Crystal	Theory	Remark	Result
LaSc₀.₇₅Al₀.₂₅O₃/Ba₀.₅Ca₀.₅Zr₀.₂₅Hf₀.₇₅O₃, (001) orientation, at the in-plane lattice constant of Sr₀.₅Pb₀.₅Zr₀.₇₅Sn₀.₂₅O₃	an ML model of a dielectric-dependent hybrid+SOC	this method failed a lab check	VBO (LaAl₀.₂₅Sc₀.₇₅O₃ − Ba₀.₅Ca₀.₅Zr₀.₂₅Hf₀.₇₅O₃) 0.58 eV
BiInO₃/PbTiO₃, (001) orientation, at the in-plane lattice constant of BaSnO₃	an ML model of a dielectric-dependent hybrid+SOC	this method failed a lab check	VBO (BiInO₃ − PbTiO₃) -0.29 eV
β-Ga₁.₂₅Al₀.₇₅O₃/β-Ga₀.₅Al₁.₅O₃, (010) orientation, at the in-plane lattice constant of β-Al₀.₅In₀.₂₅Ga₁.₂₅O₃	an ML model of a dielectric-dependent hybrid+SOC	this method failed a lab check	VBO (β-Al₀.₇₅Ga₁.₂₅O₃ − β-Al₁.₅Ga₀.₅O₃) 0.17 eV
β-Ga₁.₂₅Al₀.₇₅O₃/β-In₀.₅Al₁.₅O₃, (010) orientation, at the in-plane lattice constant of β-In₂O₃	an ML model of a dielectric-dependent hybrid+SOC	this method failed a lab check	VBO (β-Al₀.₇₅Ga₁.₂₅O₃ − β-Al₁.₅In₀.₅O₃) 0.31 eV